Surrogate-model predictions

We ran ML-estimated r2SCAN+rVV10 on the SrRuO3 (010) (Pnma)/PrHg (110) (Pm-3m) interface and found that its work of separation is 4.04 J/m². We ran ML-estimated r2SCAN+rVV10 on the Pt (111) (Fm-3m)/Nb3Ge (100) (Pm-3n) interface and found that its work of separation is 5.3 J/m².